compound	space group	method	resistivity ρ at 300 K [μΩ-cm]
Zn$_5$Cd$_2$Ga$_5$	C2/m, no. 12	ML-DFT-r2SCAN	13.6
Zr$_3$Cr$_3$As$_2$S$_7$	P$\bar{3}$m1, no. 164	ML-DFT-r2SCAN	136
GdYVZn$_4$P$_{12}$	P4$_2$/mmc, no. 131	ML-DFT-r2SCAN	58
LiAg$_2$	Fd$\bar{3}$m, no. 227	ML-DFT-r2SCAN	5.9
Ba$_7$SrCo$_8$Ge$_8$	Cmm2, no. 35	ML-DFT-r2SCAN	151
ScMn$_3$N$_4$	Pm$\bar{3}$m, no. 221	ML-DFT-r2SCAN	42.4
Ta$_2$CoSi$_2$	C2/m, no. 12	ML-DFT-r2SCAN	49
AgAuBi	F-43m	ML-DFT-r2SCAN	20.4
Hf2Ti2GeB4N	Cmmm	ML-DFT-r2SCAN	29.6
Ba$_3$Ir$_4$B$_4$	I4/mmm, no. 139	ML-DFT-r2SCAN	38.4
LaRuSiO	P4/nmm	ML-DFT-r2SCAN	33.4
Ta4ReAl2	Cmcm	ML-DFT-r2SCAN	56
Pt$_2$CuZn$_3$	Pmna, no. 53	ML-DFT-r2SCAN	5.9
Ba$_5$Ir$_2$	C2/c, no. 15	ML-DFT-r2SCAN	128
LaCu9Zn2	I41/amd	ML-DFT-r2SCAN	23.5
ZrAl$_3$	Pm$\bar{3}$m, no. 221	ML-DFT-r2SCAN	8.2